Output of a DFT surrogate for possibly hypothetical materials

[ML-HSE06 + SOC] Si0.3125Ge0.65625Sn0.03125/Si1−xGex (x = 0.75) interface, (001) orientation, at the in-plane lattice constant of Si0.75Ge0.25 (remark: this method failed a lab check): VBO (Si0.3125Ge0.65625Sn0.03125 − Si0.25Ge0.75) = 0.02 eV